Ag₂SBr₆ (R-3) by ML-r2SCAN+rVV10 -> estimated lowest direct bandgap including spin-orbit interaction 1.69 eV
scandium tantalate (P4/mmm) by ML-r²SCAN -> estimated lowest direct bandgap including spin-orbit interaction 2.76 eV
Sc2Hf2O5S2 (I4/mmm) by ML-HSE -> estimated lowest direct bandgap including spin-orbit interaction 3.04 eV
BiPtCuSe₃ (P2₁2₁2₁) by ML-r²SCAN -> estimated lowest direct bandgap including spin-orbit interaction 0.43 eV